Estimated by a model fitted to DFT

crystal, symmetry, case, method, remark, result
4H-SiC, P63mc, Au on Si's site next to Mg on Si's site, surrogate HSE06, -, "complex binding energy, Au_Si(0) + Mg_Si(0) → Au_Si–Mg_Si(0) 0.53 eV"
rutile GeO2, -, Sb on Ge's site next to Ti on Ge's site, ML-HSE06, -, pair binding energy for a Fermi level at the conduction band's bottom 0.05 eV
"hafnon, HfSiO4", -, 1NN complex of Al occupying one Hf site with La on the Hf sublattice, estimated HSE06, shallow levels aren't counted, 0/-1 level relative to the VBM 1.06 eV
beta-Si3N4, P63/m, 1NN complex of Ti occupying one Si site with the Sc_Si substitutional defect, estimated HSE06, -, binding energy (positive if they attract) (between neutral defects) 0.17 eV
zinc-blende InP, F-43m, C on P's site next to F on P's site, ML-predicted HSE06, -, binding energy of the 0 complex 0.43 eV
monoclinic ZrO2, -, Cu interstitial paired with an O_i interstitial, ML-HSE06, -, binding energy (positive if they attract) (Cu_i(-1) + O_i(-2) → Cu_i–O_i(-3)) 0.09 eV
LiTaO3, -, "Ru_i carrying total charge +3, rhombohedral", surrogate HSE06, -, diffusion barrier 2.96 eV
HfZrO4, Pc, "C_O-Ge_Hf pair, an ordered alloy", surrogate HSE06, -, binding energy (positive if they attract) (between neutral defects) 1.75 eV
α-quartz SiO2, -, Be on Si's site next to interstitial Li, surrogate HSE06, -, energy gain upon Be_Si(-2) + Li_i(+1) → Be_Si–Li_i(-1) 3.12 eV
rutile SnO2, P42/mnm, Ca occupying one Sn site paired with a single Sb atom replacing Sn at nearest-neighbour distance, estimated HSE06, -, binding energy (positive if they attract) (Ca_Sn(-2) + Sb_Sn(+1) → Ca_Sn–Sb_Sn(-1)) 1.01 eV
monoclinic HfO2, P21/c, complex of In substituting for Hf and substitutional Y on the Hf sublattice, ML-predicted HSE06, -, binding energy with the Fermi level at the host's own trapped hole's level 0.85 eV
α-SnO, -, F occupying one O site next to La occupying one Sn site, ML-HSE06, -, "complex binding energy, F_O(+1) + La_Sn(+1) → F_O–La_Sn(+2) -0.04 eV"
wurtzite GaN, -, Si-on-Ga substitution and an extra Be atom between lattice sites on neighbouring sites, ML-estimated HSE06, shallow levels aren't counted, energy of the +3/+1 transition below the conduction band bottom 0.39 eV
bixbyite In2O3, Ia-3, single Be atom replacing In directly beside the O monovacancy, surrogate HSE06, -, binding energy evaluated at the host's own trapped hole's level 0.38 eV
wurtzite ZnO, -, selenium on the oxygen site paired with a fluorine interstitial, ML-estimated HSE06, -, binding energy at E_F = the conduction band's bottom 0.16 eV
Y3Al5O12, Ia-3d, "Fe(i), q = +2, garnet", ML-HSE06, -, energy barrier for diffusion (excluding formation) 0.76 eV
cadmium telluride, -, "vanadium diffusing interstitially, 2+ charge state", ML-predicted HSE06, -, migration barrier 1 eV
wurtzite AlN, P63mc, substitutional Zr on the Al sublattice paired with a Cr interstitial, surrogate HSE06, -, binding energy at E_F = the conduction band's bottom 1.33 eV
Y2O3, Ia-3, "P in interstitial configuration [-1], bixbyite", estimated r2SCAN, -, long-range migration barrier 1.43 eV
cubic diamond (C), -, P-on-C substitution and a single Sb atom replacing C on neighbouring sites, ML-estimated HSE06, -, binding energy with pair and constituents neutral 0.36 eV
wurtzite BeO, -, magnesium at a beryllium site paired with substitutional selenium on the oxygen sublattice, ML-estimated HSE06, -, energy released by the reaction Mg_Be(-2) + Se_O(0) → Mg_Be–Se_O(-2) 1.39 eV
Nb, Im-3m, "Pd migration by the vacancy mechanism, bcc, on Nb's site, paired with a vacancy of Nb", surrogate r2SCAN, -, migration barrier 1.23 eV
rhombohedral lanthanum aluminium oxide, -, "diffusion of interstitial vanadium, q=+5", ML-predicted r2SCAN, -, migration barrier 2.46 eV
c-BN, -, vacancy of N next to interstitial Na, ML-HSE06, shallow levels aren't counted, transition level above valence band (+1/0) 3.21 eV
bulk 2H-WS2, -, As_W-F_S pair, ML-HSE06, shallow levels aren't counted, transition level above valence band (0/-1) 1.31 eV
β-Ga2O3, C2/m, one As atom in place of a host O atom next to a single Sn atom replacing Ga, estimated HSE06, shallow levels aren't counted, ε(+4/+2) above the valence band maximum 1.23 eV
Ge, Fd-3m, "vacancy-mediated tellurium diffusion, diamond-cubic, on Ge's site, paired with a vacancy of Ge, charge 0", surrogate r2SCAN, -, migration enthalpy 1.1 eV
α-Al2O3, -, beryllium replacing an aluminum atom next to a lithium atom occupying an aluminum site, ML-predicted HSE06, shallow levels aren't counted, transition level above valence band (0/-1) 1.31 eV
c-Si, -, F_Si-Li_i pair, estimated HSE06, -, binding energy for F_Si(0) + Li_i(+1) → F_Si–Li_i(+1) 0.88 eV
YF3, Pnma, "S interstitial in the 0 charge state, orthorhombic", ML-predicted r2SCAN, -, kinetic barrier to long-range diffusion 0.6 eV
zinc-blende SiGe, F-43m, "extra Cu atom between lattice sites and one Ni atom in an interstitial position side by side, an ordered alloy", ML-HSE06, -, neutral complex dissociation energy 0.31 eV
zinc-blende ZnSe, F-43m, single P atom replacing Zn directly beside one Lu atom in place of a host Zn atom, ML-predicted HSE06, -, binding energy of the complex formed via Lu_Zn(+1) + P_Zn(+1) → Lu_Zn–P_Zn(+2) -0.08 eV